Estimates from a network trained on simulations for real and hypothetical materials (not calculations):

According to ML-DFT-r2SCAN, BiMo<sub>2</sub>O<sub>7</sub>F (space group P-1) has a hole eff. mass of 2.05 m0. At the ML-r²SCAN+rVV10 level, Ti3Zn6N8 (space group P1) shows a ΔE<sub>f</sub> of -0.82 eV per atom.